Surrogate-model predictions

With ML-estimated HSE06, we obtain for a Si–C defect pair (Si(Zn)–Cᵢ) in zinc monoxide (remark: shallow levels aren't counted) a charge-state transition level (2+/1+) referenced to the VBM of 2.46 eV. With ML-HSE06, we obtain for Ba on B's site next to Hf on B's site in BN (F-43m) (remark: shallow levels aren't counted) a charge-state transition level (1-/2-) referenced to the VBM of 5.65 eV. With estimated HSE06, we obtain for a Mn–S defect pair (Mn(Ga)–S(N)) in gallium mononitride (remark: shallow levels aren't counted) a charge-state transition level (2+/1+) referenced to the VBM of 0.26 eV. Calculations on a Ta-on-Ti substitution complexed with a vanadium interstitial in anatase titanium(IV) oxide (I4₁/amd, No. 141) with ML-predicted HSE06 (remark: shallow levels aren't counted) yield a charge-state transition level (2+/1+) referenced to the VBM of 3.34 eV. With surrogate HSE06, we obtain for a B–S defect pair (B(Si)–S(O)) in sinoite (disilicon dinitride oxide) (remark: shallow levels aren't counted) a charge-state transition level (1+/0) referenced to the VBM of 1.53 eV. With ML-predicted HSE06, we obtain for a C–Pd defect pair (C(Si)–Pd(Si)) in 4H-carborundum (remark: shallow levels aren't counted) a charge-state transition level (1-/2-) referenced to the VBM of 2.52 eV. Calculations on a Br–Ti defect pair (Br(O)–Ti(Hf)) in monoclinic hafnium(IV) oxide with estimated HSE06 (remark: shallow levels aren't counted) yield a charge-state transition level (3+/1+) referenced to the VBM of 0.82 eV. Calculations on a S–K defect pair (S(Mo)–Kᵢ) in 2H-moly disulfide with surrogate HSE06 (remark: shallow levels aren't counted) yield a charge-state transition level (0/1-) referenced to the VBM of 0.85 eV. With estimated HSE06, we obtain for a Cl–Te defect pair (Cl(As)–Te(As)) in aluminium arsenide (remark: shallow levels aren't counted) a charge-state transition level (3+/1+) referenced to the VBM of 0.94 eV. Calculations on F on O's site next to Te on O's site in alpha-Al2O3 (R-3c) with estimated HSE06 (remark: shallow levels aren't counted) yield a charge-state transition level (3+/2+) referenced to the VBM of 1.37 eV. Calculations on a F–O defect pair (Fᵢ–Oᵢ) in beta-gallium sesquioxide (C2/m, No. 12) with ML-predicted HSE06 (remark: shallow levels aren't counted) yield a charge-state transition level (0/1-) referenced to the VBM of 1.96 eV. With ML-estimated HSE06, we obtain for Ca on Si's site next to Hf on Si's site in α-quartz SiO2 (P3221) (remark: shallow levels aren't counted) a charge-state transition level (2+/1+) referenced to the VBM of 0.13 eV. Calculations on a Ga–Cu defect pair (Ga(C)–Cuᵢ) in carbon (Fd3̄m, No. 227) with surrogate HSE06 (remark: shallow levels aren't counted) yield a charge-state transition level (1+/0) referenced to the VBM of 0.31 eV. With ML-estimated HSE06, we obtain for Au on Si's site next to Sc on Si's site in diamond cubic Si (Fd-3m) (remark: shallow levels aren't counted) a charge-state transition level (1-/2-) referenced to the VBM of 1.12 eV. Calculations on a Co–Co defect pair (Coᵢ–Coᵢ) in ceria (ceric oxide) with surrogate HSE06 (remark: shallow levels aren't counted) yield a charge-state transition level (4+/3+) referenced to the VBM of 2.03 eV. With estimated HSE06, we obtain for a vacancy–Cr defect pair (V(In)–Crᵢ) in indium gallium zinc oxide (P2/m, No. 10) (an ordered alloy) (remark: shallow levels aren't counted) a charge-state transition level (1+/1-) referenced to the VBM of 1.87 eV. Calculations on a Mn–Ti defect pair (Mn(Hf)–Ti(Zr)) in hafnium zirconate (Pc, No. 7) (an ordered alloy) with surrogate HSE06 (remark: shallow levels aren't counted) yield a charge-state transition level (0/1-) referenced to the VBM of 1.91 eV. Calculations on a Be–C defect pair (Be(Al)–C(Al)) in aluminium nitride with ML-predicted HSE06 (remark: shallow levels aren't counted) yield a charge-state transition level (1+/0) referenced to the VBM of 1.04 eV. Calculations on a F–C defect pair (F(As)–Cᵢ) in gallium monoarsenide with ML-estimated HSE06 (remark: shallow levels aren't counted) yield a charge-state transition level (1+/0) referenced to the VBM of 0.65 eV. Calculations on a Sr–vacancy defect pair (Sr(Zr)–V(Zr)) in monoclinic zirconium(IV) oxide (P2₁/c, No. 14) with surrogate HSE06 (remark: shallow levels aren't counted) yield a charge-state transition level (4-/6-) referenced to the VBM of 2.79 eV. With ML-predicted HSE06, we obtain for Mg on Be's site next to interstitial Ni in wurtzite BeO (P63mc) (remark: shallow levels aren't counted) a charge-state transition level (1+/0) referenced to the VBM of 4.67 eV. Calculations on a Ga–Ni defect pair (Ga(Si)–Ni(Si)) in hafnon (hafnium(IV) silicate) with surrogate HSE06 (remark: shallow levels aren't counted) yield a charge-state transition level (1-/2-) referenced to the VBM of 2.47 eV. Calculations on a S–H defect pair (S(O)–Hᵢ) in bixbyite diindium trioxide (Ia3̄, No. 206) with ML-estimated HSE06 (remark: shallow levels aren't counted) yield a charge-state transition level (7+/5+) referenced to the VBM of 0.38 eV. Calculations on an As–Sc defect pair (As(In)–Sc(In)) in indium monophosphide with surrogate HSE06 (remark: shallow levels aren't counted) yield a charge-state transition level (1+/0) referenced to the VBM of 0.86 eV.